Neural-network predictions for real and hypothetical materials (not calculations):

ML-r2SCAN on a learned potential's paths run on Nd3O16Pa4Pm [P-4m2], Pa_i migration, ion charge: 2, path: the easiest finished: migration barrier = 1.80 eV
ML-HSE06 on a learned potential's paths run on AsSc5Te5 [Cm], As_i migration, ion charge: 2, path: the easiest finished: migration barrier = 0.90 eV
ML-r2SCAN on a learned potential's paths run on Ge2Lu4O21Si4Y2 [Fd-3m], v_Lu migration, ion charge: 3, path: the easiest finished: migration barrier = 2.95 eV
ML-HSE06 on a learned potential's paths run on CrO6PrSe [P-31c], v_Pr migration, ion charge: 3, path: the easiest finished: migration barrier = 3.27 eV
ML-r2SCAN+rVV10 on a learned potential's paths run on YSc3As4S12 [Pc], As migration by the vacancy mechanism, charge: 1, path: the easiest finished: migration barrier = 0.98 eV
ML-HSE06 on a learned potential's paths run on FeLaO6Y2 [Cm], v_La migration, ion charge: 3, path: the easiest finished: migration barrier = 2.38 eV
ML-HSE06 on a learned potential's paths run on BiCs2O8PW [Ibca], v_W migration, ion charge: 2, path: the easiest finished: migration barrier = 2.07 eV
ML-r2SCAN on a learned potential's paths run on VCa8O7 [I4/mmm], O migration by the vacancy mechanism, path: the easiest finished: migration barrier = 2.69 eV
ML-r2SCAN on a learned potential's paths run on Rh2B [Pnma], Rh migration by the vacancy mechanism, path: the easiest finished: migration barrier = 1.52 eV
ML-HSE06 on a learned potential's paths run on Ca2MnNbO6 [R-3m], v_Ca migration, ion charge: 2, path: the easiest finished: migration barrier = 1.75 eV
ML-HSE06 on a learned potential's paths run on In2O5Ta [P2/c], O_i migration, ion charge: 2, path: the easiest finished: migration barrier = 1.23 eV
ML-HSE06 on a learned potential's paths run on CaMoO4 [I4_1/a], v_Ca migration, ion charge: 2, path: the easiest finished: migration barrier = 1.90 eV